Surrogate-model predictions

Phosphorus at an oxygen site beside aluminum in place of one hafnium atom in monoclinic HfO2 (P21/c) was studied in ML-predicted HSE06 (remark: shallow levels aren't counted), where its +4/+2 level relative to the VBM equals 2.28 eV.
Within surrogate HSE06, a Be atom at an interstitial site beside Zn replacing a Ge atom in rutile GeO2 (remark: shallow levels aren't counted) is found to have a transition level above valence band (+1/0) of 0.44 eV.
Within ML-predicted HSE06, Se on O's site next to Si on Al's site in θ-Al2O3 (C2/m) (remark: shallow levels aren't counted) is found to have a thermodynamic charge transition level (+2/+1) from the valence band of 0.63 eV.
Within surrogate HSE06, an extra N atom between lattice sites directly beside the Co interstitial in wurtzite AlN (P63mc) (remark: shallow levels aren't counted) is found to have a thermodynamic charge transition level (+3/+2) from the valence band of 0.56 eV.